Sb2Te2O (R-3m), neutral Te vacancy, Te-rich; ML-r²SCAN+rVV10; unrelaxed formation energy E_f 2.03 eV